Every entry in this file is a machine-learned estimate of what the listed functional would return, not a calculated or measured result. Some random noise has been added.

When the complex formed when a single Ru interstitial joins the InV complex in germanium is treated with surrogate HSE06, the trapping energy (energy released when the neutral cluster binds one more neutral interstitial) is 2.5 eV.
For a single Cl interstitial in the interfacial region of Sr/Ge(001) (remark: an idealized interface), surrogate r2SCAN gives the interface segregation energy (referenced to the dopant inside the semiconductor, negative if the best interface site attracts it) as -6.3 eV.
Q: What is the surrogate HSE06 defect binding energy (pair and separate parts all uncharged, positive means bound) for the nearest-neighbour configuration of the As_O substitutional defect and a single Sc interstitial in rhombohedral LaAlO3? A: about 5.7 eV.
For reference, the surrogate r2SCAN+rVV10 work of separation (relaxed, with the impurity staying on whichever surface gives the lower energy) for the Bi(0001)/anti-anatase-type Mo2N(100) stack with 1.71 ML of S between the layers (remark: this method has passed no lab check, and failed one on pairs that react) is 0.3 J/m2.
As for the nearest-neighbour configuration of a single Mn interstitial and a single Sb atom replacing Si in SiGe, ordered as zinc blende (the real alloy is random), the neutral-pair binding energy with surrogate HSE06 comes out at 0.1 eV.
According to surrogate r2SCAN+rVV10, the work of adhesion (energy per area to part the interface into relaxed surfaces, leaving the impurity where the energy is lower) for a layer of Ca(111) on a substrate of TiSi(210) (FeB structure) with Cl at 3/4 monolayer coverage sandwiched between them (remark: this method has passed no lab check, and failed one on pairs that react) equals 1.4 J/m2.
For the association energy (energy released on pairing, with all species neutral) for CeO2 with Mn at a site normally held by Ce sitting right next to an empty O lattice site, the surrogate HSE06 value is 1.12 eV.
What does surrogate r2SCAN+rVV10 give for the relaxed separation work of the Zn(0001)-on-CrB-type NbB(111) interface carrying a sheet density of 4.9e14 Cl atoms per cm² (remark: this method has passed no lab check, and failed one on pairs that react)? 0.8 J/m2.
